Surrogate-model predictions (not first-principles results).

ML-r²SCAN gives orthorhombic La<sub>2</sub>OS<sub>2</sub> (space group Cmc2<sub>1</sub>, No. 36) a refraction index of 2.39.
ML-r²SCAN gives orthorhombic CsPOS<sub>2</sub> (space group Pnna, No. 52) a κ<sub>L</sub>,min of 0.372 W/(m K).
ML-r²SCAN predicts that Pd8PS2 (space group C2/m) has an interband part of Im ε(ω) at a photon energy of 3 eV of 11.9.
ML-r2SCAN+U predicts that cubic EuAmNbTiO<sub>6</sub> (space group F-43m, No. 216) has a transport spin polarisation of 91 %.